Surrogate-model predictions

We ran estimated HSE06 on a complex of iodine at an oxygen site and sodium replacing a hafnium atom in monoclinic HfO2 and found that its binding energy (positive if they attract) (I_O(+1) + Na_Hf(-1) → I_O–Na_Hf(0)) is 3.13 eV.

We ran ML-predicted HSE06 on silver on the aluminum site paired with carbon on the aluminum site in alpha-Al2O3 (R-3c) and found that its energy released by the reaction Ag_Al(0) + C_Al(+1) → Ag_Al–C_Al(+1) is 1.36 eV.

We ran estimated r2SCAN on Ba_i(+2) in InGaZnO4 (ordered crystalline) and found that its migration enthalpy is 1.39 eV.

We ran ML-predicted HSE06 on B occupying one C site and the Te_Si substitutional defect on neighbouring sites in 4H-SiC and found that its pair binding energy (B_C(-1) + Te_Si(+2) → B_C–Te_Si(+1)) is 1.87 eV.